Crystal & Symmetry & Case & Theory & Remark & Result \\
\hline
monoclinic Ba2 Cd2 O11 P2 Sn2 & #4 & - & ML-r2SCAN and HSE06 & - & ε(0) 12.6 \\
Zn(0001) bonded to LiAlO2(100) (γ-LiAlO2 structure) & - & - & ML-r2SCAN+rVV10 with HSE06 band edges & - & E_c − E_F at the interface 2.31 eV \\
Ba3Sr3Ag2Pd2Au6 & P-62m & - & ML-r2SCAN & - & predicted electronic band gap 0.00 eV \\
rhombohedral Ca1 Mg1 O6 Ti2 & #146 & H interstitial & an ML model of the study of a defect (r2SCAN, against HSE06's band edges) & further charges may be stable & ΔE_f of the defect at midgap under optimal growth conditions for its formation 0.33 eV \\